# Estimates from a network trained on simulations for materials that may not exist

When LiBr (Pnma) is calculated with ML-HSE06+D3, the formation energy is -1.69 eV/atom.

When LuHf$_5$V$_6$ (Immm, #71) is calculated with ML-r2SCAN, the formation energy is 0.01 eV/atom.

We ran ML-r2SCAN on KNa$_3$Ba$_2$O$_4$ (I4mm, #107) and found that its formation energy is -1.86 eV/atom.

We ran ML-r2SCAN+U+rVV10 on FrCsNi$_2$I$_3$Cl$_3$ (P1, #1) and found that its formation energy is -1.16 eV/atom.